Machine-learning estimates, not calculations

## P42/mnm TaO2(110) on P21/c Bi2O3(010)
estimated r2SCAN+rVV10 results
remark: this method failed a lab check: work of separation
separation work: 1.49 J m-2

## Fd-3m YRh2(111) on Cmcm ScGe2(010)
estimated r2SCAN+rVV10 results
separation work: 3.58 J m-2

## P-6m2 GaSe(0001)/P2₁/c BaO₂H₂(001) interface
estimated r2SCAN+rVV10 results
separation work: 0.29 J m-2

## P6/mmm YB₂(11-20)/R-3m RbHoO₂(10-14) interface
estimated r2SCAN+rVV10 results
remark: this method failed a lab check: work of separation
separation work: 1.28 J m-2

## Fm-3m Cu(111)/I4/mcm Co₂B(101) interface
estimated r2SCAN+rVV10 results
separation work: 3.51 J m-2

## Fd-3m PrPt₂(111)/R-3 In₆WO₁₂(0001) interface
estimated r2SCAN+rVV10 results
remark: this method failed a lab check: work of separation
separation work: 2.45 J m-2

## P2₁3 PdGa(110)/P4₁2₁2 SiO₂(001) interface
estimated r2SCAN+rVV10 results
remark: this method failed a lab check: work of separation
separation work: 1.44 J m-2

## Fd-3m Ge(110)/Pnma LaScO₃(100) interface
estimated r2SCAN+rVV10 results
separation work: 1.39 J m-2

## P-62m CaAgAs(10-10)/Cmcm KCuO₂(010) interface
estimated r2SCAN+rVV10 results
separation work: 1.34 J m-2

## Pm-3m Po(100) on P63/mmc Ru(10-10)
estimated r2SCAN+rVV10 results
separation work: 2.6 J m-2

## Fm-3m ThN(100)/Pnma SrHfO₃(010) interface
estimated r2SCAN+rVV10 results
remark: this method failed a lab check: work of separation
separation work: 1.62 J m-2

## Fd-3m C(100)/Fm-3m Cs₂SnCl₆(100) interface
estimated r2SCAN+rVV10 results
separation work: 0.19 J m-2

## P4/nmm WO₃(001)/P-4m2 Si₃Ge(110) [diamond structure (100)] interface
estimated r2SCAN+rVV10 results
separation work: 1.87 J m-2

## Pm-3m TiRe(111)/P6₃mc CuI(0001)B interface
estimated r2SCAN+rVV10 results
remark: this method failed a lab check: work of separation
separation work: 1.97 J m-2

## I4/mcm Pt₃Ge(101)/Pm-3m ThTe(110) interface
estimated r2SCAN+rVV10 results
separation work: 2.9 J m-2

## Fd-3m HfW₂(111)/F-43m ErAuSn(110) interface
estimated r2SCAN+rVV10 results
remark: this method failed a lab check: work of separation
separation work: 3.59 J m-2